amorphous Al47Si45La8 oxynitride with 15% N by ML-r2SCAN meta-GGA (remark: a learned potential made the glass) → predicted gap with tail states 3.50 eV
a-Sr20Zr11.2Si8.8O60 by ML-r²SCAN+rVV10 (remark: a learned potential made the glass) → formation energy -3.37 eV/atom
a-Ga22.7Si7.6Zn6.4In3.2O60.2 by ML-r²SCAN+rVV10 (remark: a learned potential made the glass) → Young's modulus 97 GPa
Ba2MgB2O6 in #166, substitutional Dy on the Ba site (DyBa) by ML-r²SCAN with HSE06 band edges (remark: further charges may be stable; 4f levels left out) → transition level above valence band (0/-1) 5.29 eV
Ta3Zr on amorphous ZrO2 with 2 O/nm² between them by ML-r2SCAN meta-GGA (remark: a learned potential made the glass; this method failed a lab check) → effective work function 3.78 eV
RuB2 on α-Ga2O3(0001) by ML-r²SCAN with HSE06 band edges (remark: this method failed a lab check) → electron barrier 0.52 eV
TiZr15Y16O56 in #166 by ML-r2SCAN meta-GGA → bulk modulus 186 GPa
amorphous B0.8Sr0.2O1.2N0.13 on GaN by ML-r²SCAN with hybrid band edges (remark: a learned potential made the glass; this method failed a lab check) → electron barrier 3.48 eV
As5V3O12(011) surface in #47 by ML-r2SCAN meta-GGA → ionization potential 4.58 eV
P-1 HfZrO4(101) [baddeleyite (-101)] on F-43m GaSb(110) by ML-r²SCAN+rVV10 with HSE06 band edges → valence offset (film less substrate) -3.57 eV
Mn2MoO6 in P42/mnm by ML-r2SCAN meta-GGA → mean lattice thermal conductivity with one isotope of each element at 300 K by the Boltzmann equation in r2SCAN 9.2 W/(m K)
Sc4GeSe3 in Cmmm, (221) surface by ML-r2SCAN meta-GGA → work function 3.28 eV